Estimates for ideal, clean interfaces

[surrogate r2SCAN+rVV10] P63/mmc Hf(10-11)/Fm-3m Ag(111) interface: work of interfacial separation = 2.94 J m⁻²
[surrogate r2SCAN+rVV10] Pm-3m YbHg(110) on I4/mmm TiAl3(112): work of interfacial separation = 2.22 J m⁻²
[surrogate r2SCAN+rVV10] P63/mmc NiSb(10-11)/P4/nmm ThOTe(001) interface (remark: this method failed a lab check: work of separation): work of interfacial separation = 0.99 J m⁻²
[surrogate r2SCAN+rVV10] I41/amd ZrSiO4(110)/R-3m BaSiF6(11-20) interface: work of interfacial separation = 0.34 J m⁻²